These calculated values have been blurred a little, so none is exact.

For a system consisting of the V_Sn–V_Sn pair in α-stannous oxide (remark: the host may rearrange around v_Sn–v_Sn(-2)), the approximate HSE E_bind (neutral pair from neutral constituents, positive = bound) is about 0.4 eV.
Evaluating the E_bind (neutral pair from neutral constituents, positive = bound) for F on O's site next to a vacancy of Ge in rutile GeO2 (P42/mnm) (remark: the host may rearrange around F_O–v_Ge(0); F_O–v_Ge can rearrange into a lower defect; v_Ge(0) can rearrange into a lower defect; the host may rearrange around v_Ge(0); v_Ge can rearrange into a lower defect) with approximate HSE gives 4.1 eV.
Evaluating the E_bind (neutral pair from neutral constituents, positive = bound) for the V_O–F_O pair in rutile titania (remark: sensitive to the host's soft mode) with approximate HSE gives about -0.29 eV.
This section concerns Cl on Te's site next to a vacancy of Te in ZnTe (F-43m) (remark: Cl_Te–v_Te(0) can rearrange into a lower defect; the host may rearrange around Cl_Te–v_Te(0); v_Te can rearrange into a lower defect), whose E_bind (neutral pair from neutral constituents, positive = bound) in approximate HSE is about 0.7 eV.
Approximate HSE E_bind (neutral pair from neutral constituents, positive = bound) for Sr on Hf's site next to Sr on Hf's site in HfO2 (Pca21): about 0.42 eV.
In the approximate HSE description of the Sc_Ga–Mg_Ga pair in wurtzite gallium(III) nitride (P63mc), the E_bind (neutral pair from neutral constituents, positive = bound) is 0.27 eV.
